Crystal; Space group; Theory; Intrinsic resistivity at 300 K [uOhm cm]
SrMg2RhPbN2; P1; ML-r²SCAN; 36.7
Hf4Ga3Fe9Pt2; Pbam; ML-r²SCAN; 77
La3Mn2B2N3; I4/mmm; ML-r²SCAN; 67
CoAs2; Pa-3; ML-PBEsol+SOC; 42.2
Ni2CuAl; I4/mmm; ML-r²SCAN; 3.87
Sn3NiPt2In3; C2/c; ML-PBEsol+SOC; 16.9
CrCuSb; P4/nmm; ML-GGA-PBEsol; 30.9
Nb3GaTc3; Cmmm; ML-r²SCAN; 23.4
ScNi4P2; P42/mnm; ML-r²SCAN; 39.1
hafnium lead carbide MAX phase; -; ML-r²SCAN; 15.6
LaIr4Sb12; Im-3; ML-r²SCAN; 135
CoCr2Te4; C2/m; ML-r²SCAN; 77
LaZn3In5CoAg; I4/mmm; ML-r²SCAN; 27.6
VMnP; Pnma; ML-r²SCAN; 79
PrMg2Bi2; I4/mmm; ML-r²SCAN; 52
PuPdRh; Im-3m; ML-PBEsol+SOC; 37.5
Sr2ZnGeSi2; Pmm2; ML-r²SCAN; 49
Ti4TaGe3; P-31m; ML-r²SCAN; 57
La11Sc14SbTe31; Pnma; ML-r²SCAN; 125
NaCa5Te4; I4/m; ML-r²SCAN; 58
ordered ZrGe0.5Si0.5Te; P-4m2; ML-GGA-PBEsol; 17.7
NaZnCr4S8; F-43m; ML-PBEsol+SOC; 139
Ba3NdZrCu2; P-6m2; ML-GGA-PBEsol; 116
Ta2InC; R-3m; ML-r²SCAN; 19.7
SSc2; Fd-3m; ML-GGA-PBEsol; 59
La6In2GaIr12; P42/mcm; ML-r²SCAN; 70
Rh3S8; R-3; ML-r²SCAN; 124
Ta2MnNb2Te4; P4/m; ML-r²SCAN; 105
Tl2NbO; P4/nmm; ML-r²SCAN; 31.1
Fe2Ru3RhSn2; P-4m2; ML-r²SCAN; 17.2
ErPt7; Fm-3m; ML-PBEsol+SOC; 21.5
Sr3Mg3VSb6Pd6; Cmm2; ML-PBEsol+SOC; 77